Machine-learning estimates, not calculations

## monoclinic Ga1 In1 O4 Zn1 (P2/m), tungsten–tungsten defect pair (W(In)–W(In)), an ordered alloy
ML-estimated HSE06 hybrid DFT results
remark: shallow levels aren't counted
E(+4/+3) - E_VBM: 2.08 eV

## sphalerite (ZnS), manganese–aluminum defect pair (Mn(Zn)–Al(Zn))
ML-HSE06 hybrid DFT results
pair binding energy for neutral pair from neutral constituents (isolated defects minus complex): 1.27 eV

## rutile SnO2, sulfur–sodium defect pair (S(O)–Na(Sn))
estimated HSE06 hybrid DFT results
pair binding energy for neutral pair from neutral constituents (isolated defects minus complex): 4 eV

## zinc-blende GaP (F-43m), tin–fluorine defect pair (Sn(Ga)–F(P))
ML-HSE06 hybrid DFT results
remark: shallow levels aren't counted
E_CBM - E(+3/+2): 2.06 eV

## tungstenite (WS2) (P6_3/mmc), vacancy–lanthanum defect pair (V(W)–La(W))
estimated HSE06 hybrid DFT results
remark: shallow levels aren't counted
E(-1/-2) - E_VBM: 0.9 eV

## 4H-SiC (P63mc), S on C's site next to Ti on C's site
ML-HSE06 hybrid DFT results
pair binding energy for S(C) (q = 0) + Ti(C) (q = -1) -> (S(C)–Ti(C)) (q = -1) (isolated defects minus complex): 0.56 eV

## zincite (ZnO), vacancy–hafnium defect pair (V(Zn)–Hf(Zn))
estimated HSE06 hybrid DFT results
pair binding energy for Hf(Zn) (q = +2) + V(Zn) (q = -2) -> (Hf(Zn)–V(Zn)) (q = 0) (isolated defects minus complex): 2.23 eV

## hafnon (HfSiO4), titanium–beryllium defect pair (Ti(Si)–Be(Hf))
ML-estimated HSE06 hybrid DFT results
pair binding energy for Be(Hf) (q = -2) + Ti(Si) (q = 0) -> (Be(Hf)–Ti(Si)) (q = -2) (isolated defects minus complex): 0.7 eV